Estimates, from a fitted model

For each compound: ML-estimated elastic modulus [gigapascals]; ML-estimated thermal conductivity [W/m·K]; ML-estimated bulk modulus [GPa]; ML-estimated Debye temperature [K]
Ti2Li8C9N: 120, 5.6, 72, 630
Ti0.47Nb0.53C: 505, 41, 273, 840
Co22.13Ga0.87B6: 220, 11, 232, 450
Ti4HfCl4O (Fm-3m, No. 225): 100, 2.1, 75, 330
Co9Pb4Te2: 100, 6.4, 93, 210
CrFeSb: 150, 5.0, 103, 350
Ca0.2Sr0.8O: 150, 4.8, 96, 450
TaNbCo2O8: 240, 3.3, 190, 510
TbSe2C2 (P4/mbm): 46, 3.6, 38.8, 210
Si3SnTe4: 40, 1.3, 30.4, 190
BaAl4Te7: 37, 0.72, 24.9, 180
Pt0.88Rh0.12: 190, 53, 271, 250
K3Si: 10, 2.8, 10.4, 170
Ag2Te0.91Se0.09 (P21/c, No. 14): 36, 0.27, 59, 150
Ta0.83Zr0.17C: 509, 39, 318, 610
SrCu8As4: 74, 10, 84, 240
Mn2ScO: 180, 11, 117, 480
TiVPd (Im-3m): 150, 14, 164, 330
CsGaZnSe3: 33, 0.9, 23.3, 170
Nb0.4Mn2.6: 200, 10, 127, 430
Gd6Si6SbPO25: 150, 2.4, 144, 470
Mn0.72Ta2.28: 230, 20, 222, 300
Hf0.6Ti0.4: 120, 19, 102, 250
Li8Ga2O7: 130, 7.9, 80, 640